Rough figures, taken from calculations and perturbed at random.

We report the approximate hybrid DFT (HSE06) E_bind (positive = bound) for neutral defects for Al_Zr-Hf_Zr in m-zirconium dioxide as 0.3 eV.
Approximate r2SCAN+rVV10 puts the work of separation for Pt₂Te₃(0001) deposited on AgInS₂(101) (remark: this method failed a lab check: work of separation) at about 0.19 J/m2.
In this work, the metastable trap level Et − Ev (2+/+) for Hf_Al-Si_Al in α-aluminum oxide at the approximate hybrid DFT (HSE06) level is about 6.39 eV.
The per-defect segregation energy that approximate r2SCAN (Ansatz, on a learned potential's structure, mesh ang: 24) assigns to a Σ5(210) grain boundary in Ir with Cl for its roomy atom is -2.6 eV.
For an atom of phosphorus inserted among 4 Ti, 2 Ge and 1 Si neighbours in a void of the amorphous Ti₀.₆₂(Si,Ge)0.38 contact film on Si₀.₅Ge₀.₅ (sample no. 4, site no. 1), the ΔΦBn expected from approximate HSE06 + SOC is about 0.01 eV.
The E_bind (positive = bound) for (C_O-N_O)⁵⁺ from C_O⁶⁺ + N_O⁻ obtained with approximate hybrid DFT (HSE06) for C_O-N_O in monoclinic HZO (Pc, #7, an ordered alloy) (remark: C_O–N_O(+5) may not be converged; the host may rearrange around C_O(+6); C_O(+6) may not be converged; a level of C_O–N_O may be missing) is about 2.95 eV.
For the SrMg₂As₂(0001)/Ge₂Sb₂Te₅(0001) heterojunction, the conduction band step from Ge₂Sb₂Te₅ to SrMg₂As₂ at the approximate r2SCAN+rVV10 with HSE06 band edges level of theory is about 2.32 eV.
In this work, the energy per unit area to separate the interface into unrelaxed slabs for the VTe₂/ML PdSe₂ contact at the approximate r2SCAN+rVV10 level is 0.1 J/m2.
Next is PtGe2 on β-Ga2O3(001) (remark: this method failed its lab check), where approximate r2SCAN with HSE06 band edges puts the electron barrier height at 1.29 eV.
Going by approximate DFT (r2SCAN), the grain-boundary segregation free energy ΔG_seg for germanium in hexagonal close-packed cobalt at 550 K should be 0.2 eV.
